{"compound": "orthorhombic NaGa(SeO4)2", "space_group": "Cmc21, #36", "method": "ML-HSE06", "high-frequency dielectric constant ε∞": 2.76}
{"compound": "tetragonal CrO(PO4)", "space_group": "P4/n, #85", "method": "ML-HSE06, on the structure from r2SCAN+rVV10", "ion-clamped dielectric constant from the HSE06 hybrid functional": 3.75}
{"compound": "monoclinic ordered MgSiAs0.5P1.5", "space_group": "C2, #5", "method": "ML-r2SCANh", "high-frequency dielectric constant ε∞": 7.71}
{"compound": "IrTeO4", "space_group": "C2/c", "method": "ML-r2SCANh", "high-frequency dielectric constant ε∞": 7.95}
{"compound": "Ge3O4", "space_group": "Cm", "method": "ML-HSE06", "high-frequency dielectric constant ε∞": 4.46}
{"compound": "La2UGe4P2Cl2O16", "space_group": "P4/mmm", "method": "ML-r2SCAN", "electronic contribution to the dielectric constant from r2SCAN": 3.58}
{"compound": "WMo3Se8", "space_group": "P-6m2", "method": "ML-r2SCAN and r2SCAN+rVV10", "high-frequency dielectric constant ε∞": 12.6}
{"compound": "orthorhombic gold copper zirconium sulfide AuCuZrS3", "space_group": "Cmcm, #63", "method": "ML-HSE06", "high-frequency dielectric constant ε∞": 9.7}
{"compound": "CsHgInF6", "space_group": "Imma", "method": "ML-HSE06", "high-frequency dielectric constant ε∞": 2.24}
{"compound": "tetragonal rubidium magnesium vanadium oxide Rb2MgV2O7", "space_group": "P-421m, #113", "method": "ML-HSE06", "high-frequency dielectric constant ε∞": 2.68}
{"compound": "Ba3MoO6", "space_group": "P21/c", "method": "ML-HSE06", "high-frequency dielectric constant ε∞": 4.24}
{"compound": "tetragonal Sr2CaSi2O7", "space_group": "P-421m, #113", "method": "ML-r2SCAN", "electronic contribution to the dielectric constant from r2SCAN": 2.75}